Estimated by a model fitted to DFT

When SrAs(10-10)/ZnCN2(110) is calculated with estimated r2SCAN+rVV10, the work of separation is 0.95 J/m².
When Ba3MgNb2O9(10-12)/ZnSnAs2(100) is calculated with estimated r2SCAN+rVV10, the work of separation is 0.91 J/m².
When Mo2N(100)/LiPd(10-10) is calculated with estimated r2SCAN+rVV10, the work of separation is 3.02 J/m².
We ran estimated r2SCAN+rVV10 on Nb3Pt(111)/SnS2(0001) (remark: this method failed a lab check: work of separation) and found that its work of separation is 3.93 J/m².
When TaNi2(112)/HfB2(10-11) is calculated with estimated r2SCAN+rVV10, the work of separation is 4.67 J/m².
When P63/mmc Hf2S(0001) on C2/m Ni3Sn4(001) is calculated with estimated r2SCAN+rVV10, the work of separation is 3.41 J/m².
When HfSiS(001)/GeS(001) is calculated with estimated r2SCAN+rVV10 (remark: this method failed a lab check: work of separation), the work of separation is 0.47 J/m².
When Pnma NiSi(111) on P42/nmc HgI2(001) is calculated with estimated r2SCAN+rVV10 (remark: this method failed a lab check: work of separation), the work of separation is 0.97 J/m².
When Be(0001)/YbSi2(10-11) is calculated with estimated r2SCAN+rVV10, the work of separation is 1.93 J/m².
We ran estimated r2SCAN+rVV10 on PaAs(100)/TiW(100) [bcc (100)] and found that its work of separation is 2.7 J/m².
When Cu(111)/NaI(110) is calculated with estimated r2SCAN+rVV10 (remark: this method failed a lab check: work of separation), the work of separation is 0.58 J/m².
When InTe(111)/Hf5Ge3(0001) is calculated with estimated r2SCAN+rVV10, the work of separation is 2.89 J/m².
We ran estimated r2SCAN+rVV10 on ZnGeAs2(100)/Cu3NbSe4(100) and found that its work of separation is 0.62 J/m².
When Al(111)/Al5C3N(0001) is calculated with estimated r2SCAN+rVV10 (remark: this method failed a lab check: work of separation), the work of separation is 0.93 J/m².
We ran estimated r2SCAN+rVV10 on Pt3Ge(211)/Mg2Sn(111) (remark: this method failed a lab check: work of separation) and found that its work of separation is 2.31 J/m².
When PbZrO3(100)/NdPdBi(110) is calculated with estimated r2SCAN+rVV10, the work of separation is 1.22 J/m².